Estimates for ideal, clean interfaces

Pm-3n Nb3Sn(111) on P42/nmc HfO2(101) by surrogate r2SCAN+rVV10 (remark: this method failed a lab check: work of separation) -> work per unit area to separate the interface into two free surfaces 1.79 J/m^2
cubic DyH2(110)/cubic K2O(110) interface by surrogate r2SCAN+rVV10 (remark: this method failed a lab check: work of separation) -> work per unit area to separate the interface into two free surfaces 1.01 J/m^2
cubic YSe(100)/cubic ScF3(100) interface by surrogate r2SCAN+rVV10 (remark: this method failed a lab check: work of separation) -> work per unit area to separate the interface into two free surfaces 0.71 J/m^2
F-43m ZnS(100) on F-43m BeS(100) by surrogate r2SCAN+rVV10 -> work per unit area to separate the interface into two free surfaces 1.11 J/m^2
anti-Ruddlesden–Popper Ca4Bi2O(001)/trigonal AgScSe2(10-10) interface by surrogate r2SCAN+rVV10 -> work per unit area to separate the interface into two free surfaces 0.54 J/m^2
fluorite-type NiSi2(111)/cubic YMg(110) interface by surrogate r2SCAN+rVV10 -> work per unit area to separate the interface into two free surfaces 2.71 J/m^2
hexagonal Ru(0001)/orthorhombic KAs(001) interface by surrogate r2SCAN+rVV10 (remark: this method failed a lab check: work of separation) -> work per unit area to separate the interface into two free surfaces 0.87 J/m^2
cubic NaBr(110)/orthorhombic LaScO3(001) interface by surrogate r2SCAN+rVV10 -> work per unit area to separate the interface into two free surfaces 0.98 J/m^2